# Machine-learning estimates for real and hypothetical materials

When YNi$_{3}$Sn$_{4}$O$_{12}$ in Im-3 (calculated at 300 K) is calculated with ML-r²SCAN+U, the lattice thermal conductivity κ$_{L}$ is 3.06 W/mK. We ran ML-r²SCAN on CaGeN$_{2}$ in P2$_{1}$/c (calculated at 300 K) and found that its lattice thermal conductivity κ$_{L}$ is 3.8 W/mK. When Be$_{2}$Cd$_{3}$Hg$_{4}$Te$_{9}$ in P-1 (calculated at 300 K) is calculated with ML-r²SCAN, the lattice thermal conductivity κ$_{L}$ is 0.56 W/mK. We ran ML-r²SCAN on SrLa2F8 in I422 (at 300 K) and found that its lattice thermal conductivity κ$_{L}$ is 2.62 W/mK. We ran ML-r²SCAN on Fr$_{2}$Rb$_{2}$Sb$_{8}$S$_{11}$O$_{11}$ in Cc (calculated at 300 K) and found that its lattice thermal conductivity κ$_{L}$ is 0.44 W/mK. We ran ML-r²SCAN on LiHoO$_{2}$ in P2$_{1}$/c (calculated at 300 K) and found that its lattice thermal conductivity κ$_{L}$ is 6.2 W/mK. We ran ML-r²SCAN+U on dysprosium orthoferrite in P-42$_{1}$m (calculated at 300 K) and found that its lattice thermal conductivity κ$_{L}$ is 4.3 W/mK. When Zn$_{2}$AsAt in I-42d (calculated at 300 K) is calculated with ML-r²SCAN+rVV10, the lattice thermal conductivity κ$_{L}$ is 0.92 W/mK.